Estimated by a model fitted to DFT

A missing Zr atom beside a missing Zr atom in HfZrO4 (space group Pc) (an ordered alloy) was studied in ML-estimated HSE06 (remark: shallow levels aren't counted), where its energy of the -2/-3 transition below the conduction band bottom equals 3.57 eV.
An interstitial K atom neighboring an interstitial vanadium atom in GaN was studied in surrogate hybrid DFT (HSE06), where its binding energy Eb (positive if bound) for neutral pair from neutral constituents equals 0.44 eV.
A complex of a vanadium interstitial defect and a F-on-As substitution in zincblende AlAs was studied in ML-estimated HSE06 hybrid DFT, where its complex binding energy (energy cost of separating the pair) for F<sub>As</sub>[0] + vanadium<sub>i</sub>[0] → (F<sub>As</sub>–vanadium<sub>i</sub>)[0] equals 1.65 eV.
Se on the N site complexed with interstitial vanadium in wurtzite AlN was studied in ML-DFT-HSE06, where its pairing energy for Se_N^• + vanadium_i^•• ⇌ (Se_N–vanadium_i)^••• (energy cost of separating the pair) equals -0.98 eV.
W in interstitial configuration [+2] in wurtzite BeO was studied in ML-estimated r2SCAN, where its long-range migration barrier equals 2.09 eV.
Within ML-predicted HSE06, a F_i interstitial next to an O_i interstitial in α-quartz SiO2 (remark: shallow levels aren't counted) is found to have an energy of the 0/-1 transition above the valence band top of 3.04 eV.
Within ML-estimated HSE06, carbon substituting for silicon next to lanthanum replacing a silicon atom in diamond cubic Si is found to have a defect-pair binding energy for C_Si(0) + La_Si(+1) → C_Si–La_Si(+1) of 1.23 eV.
Within surrogate HSE06, an extra Cl atom between lattice sites in the first coordination shell of the N_P substitutional defect in 3C-GaP is found to have a binding energy associated with N_P(0) + Cl_i(+1) → N_P–Cl_i(+1) of 0.74 eV.